Surrogate-model predictions

Formula & Space group & System & Theory & Remark & Result \\
\hline
sapphire (Al2O3) & - & nearest-neighbour pair of Sc on the Al sublattice and a single La atom replacing Al & estimated HSE06 & - & energy released by the reaction La_Al(+2) + Sc_Al(0) → La_Al–Sc_Al(+2) 0.37 eV \\
polar orthorhombic HfO2 & Pca21 & F at an interstitial site paired with the Mg-on-Hf substitution at nearest-neighbour distance & ML-HSE06 & - & binding energy (positive if they attract) (Mg_Hf(-2) + F_i(-1) → Mg_Hf–F_i(-3)) 0.05 eV \\
zinc-blende ZnSe & F-43m & one H atom in an interstitial position directly beside the Mg_Zn substitutional defect & estimated HSE06 & shallow levels aren't counted & +1/-1 charge-state transition energy above the VBM 1.7 eV \\
α-quartz SiO2 & - & Sr replacing a Si atom paired with a F interstitial & surrogate HSE06 & shallow levels aren't counted & distance of the +1/0 level below the conduction band 6.06 eV \\
monoclinic ZrO2 & - & Ta substituting for Zr paired with the Ga-on-O substitution at nearest-neighbour distance & ML-estimated HSE06 & shallow levels aren't counted & ε(-1/-2) referenced to the valence band edge 4.93 eV \\
beta-Ga2O3 & C2/m & nearest-neighbor pair of a Ni interstitial and a Zr atom occupying a Ga site & estimated HSE06 & shallow levels aren't counted & ε(+2/+1) referenced to the valence band edge 2.78 eV \\
zinc-blende ZnTe & - & Mg at a Zn site beside substitutional Be on the Zn sublattice & ML-estimated HSE06 & - & stabilization energy of the pair in Be_Zn(0) + Mg_Zn(0) → Be_Zn–Mg_Zn(0) 0.08 eV \\
bulk 2H-MoS2 & - & complex of Na at a Mo site and a vacancy on the Mo site & surrogate HSE06 & - & binding energy (positive if they attract) (Na_Mo(-1) + v_Mo(0) → Na_Mo–v_Mo(-1)) 2.46 eV \\
zinc-blende ZnS & - & C_S-C_S complex & ML-predicted HSE06 & shallow levels aren't counted & location of ε(0/-1) above the valence band edge 1.8 eV \\
cubic Y2O3 & Ia-3 & nearest-neighbor pair of germanium at an yttrium site and arsenic on the yttrium site & surrogate HSE06 & shallow levels aren't counted & transition level above valence band (+1/-1) 3.6 eV \\
h-BN & - & Ba_B-Mg_B complex & ML-HSE06 & shallow levels aren't counted & thermodynamic +2/+1 level above the valence band 0.68 eV \\
4H-SiC & - & In_C-V_C pair with charge -1 & estimated r2SCAN & - & migration enthalpy 5.18 eV \\
wurtzite GaN & - & complex of calcium in place of one gallium atom and yttrium at a gallium site & ML-estimated HSE06 & shallow levels aren't counted & CBM-referenced depth of ε(+1/0) 3.09 eV \\
diamond (C) & - & Si_C-N_i pair & ML-predicted HSE06 & - & binding energy with the Fermi level at the conduction band's bottom 0.51 eV \\
sinoite (Si2N2O) & - & Ga occupying one Si site as a nearest neighbour of one C atom in place of a host N atom & ML-estimated HSE06 & shallow levels aren't counted & +2/+1 transition level relative to the CBM (downward) 6.33 eV \\
zinc-blende GaSb & - & 1NN complex of the H interstitial with the Cu_i defect & ML-estimated HSE06 & - & binding energy (positive if they attract) (Cu_i(+1) + H_i(-1) → Cu_i–H_i(0)) 0.69 eV \\
SiGe, ordered as zinc blende (the real alloy is random) & - & arsenic in place of one germanium atom paired with an oxygen interstitial & ML-predicted HSE06 & - & neutral complex dissociation energy 0.15 eV \\
rutile SnO2 & P42/mnm & Ni on Sn's site next to interstitial Fe & surrogate HSE06 & - & binding energy (positive if they attract) (Ni_Sn(-1) + Fe_i(+2) → Ni_Sn–Fe_i(+1)) 2.59 eV \\
β-Si3N4 & - & nearest-neighbour pair of Lu on the Si sublattice and Re on the Si sublattice & ML-HSE06 & - & stabilization energy of the pair in Lu_Si(0) + Re_Si(+2) → Lu_Si–Re_Si(+2) 0.59 eV \\
bixbyite In2O3 & - & C in place of one O atom beside C on the In site & ML-HSE06 & - & complex binding energy, C_In(+1) + C_O(+2) → C_In–C_O(+3) 2.87 eV \\
zircon, ZrSiO4 & - & Sr-on-Zr substitution immediately neighbouring Li on the Zr sublattice & surrogate HSE06 & shallow levels aren't counted & transition level above valence band (-4/-5) 2.68 eV \\
YOF & R-3m & Br_i in charge state +1, rhombohedral & ML-estimated r2SCAN & - & long-range migration barrier 1.1 eV \\
wurtzite AlN & - & cadmium substituting for aluminum next to substitutional hafnium on the aluminum sublattice & surrogate HSE06 & shallow levels aren't counted & charge transition level (0/-1) below the conduction band minimum 0.26 eV \\
diamond cubic Si & Fd-3m & Pd on Si's site next to interstitial N & surrogate HSE06 & - & stabilization energy of the pair in Pd_Si(0) + N_i(+1) → Pd_Si–N_i(+1) 1.28 eV \\